Estimated by a model fitted to DFT

## In(001) [I4/mmm] on Y₂C(101̄4) [R3̄m]
surrogate r2SCAN+rVV10 results
work of separation: 1.8 J/m²